Rough figures, taken from calculations and perturbed at random.

We report the approximate r2SCAN GB segregation energy at the energetically preferred site for I in Pt at 450 K as -1.29 eV.
Evaluating the GB segregation energy at the energetically preferred site for the Zr impurity in Ag at T = 700 K with approximate r2SCAN gives about -0.32 eV.
If you need the GB segregation energy at the energetically preferred site for Na in W at 850 K, approximate r2SCAN gives about -1.4 eV.
Question: For the Na impurity in Pt at T = 550 K, what is the GB segregation energy at the energetically preferred site in approximate r2SCAN? Answer: about -0.7 eV.
Here the GB segregation energy at the energetically preferred site for the Ge impurity in Cu at T = 750 K is given by approximate r2SCAN as about -0.62 eV.
Here the GB segregation energy at the energetically preferred site for the vanadium impurity in Cu at T = 450 K is given by approximate r2SCAN as -0.37 eV.
In the case of the Zn impurity in Ni at T = 700 K, the GB segregation energy at the energetically preferred site from approximate r2SCAN is about -0.47 eV.
Note that the approximate r2SCAN GB segregation energy at the energetically preferred site for the F impurity in Al at T = 800 K is -0.61 eV.
The approximate r2SCAN GB segregation energy at the energetically preferred site for the Ge impurity in Au at T = 650 K is about -0.76 eV.
The table lists the approximate r2SCAN GB segregation energy at the energetically preferred site for Sb in hcp Co at 600 K as about -0.2 eV.
Checked the approximate r2SCAN GB segregation energy at the energetically preferred site for the Sc impurity in Cu at T = 850 K and got -1.01 eV.
Modelling the Te impurity in W at T = 650 K with approximate r2SCAN, one finds that the GB segregation energy at the energetically preferred site is -2.78 eV.
The approximate r2SCAN functional places the GB segregation energy at the energetically preferred site for the Sb impurity in Cu at T = 600 K at -1.1 eV.
For the As impurity in Ti at T = 900 K, the GB segregation energy at the energetically preferred site expected from approximate r2SCAN is about -0.48 eV.
For the GB segregation energy at the energetically preferred site for K in Cu at 500 K, the approximate r2SCAN value is about -2.1 eV.
Note that the approximate r2SCAN GB segregation energy at the energetically preferred site for the Sb impurity in Ru at T = 500 K is -0.84 eV.
Note that the approximate r2SCAN GB segregation energy at the energetically preferred site for the Cd impurity in Rh at T = 700 K is -0.64 eV.
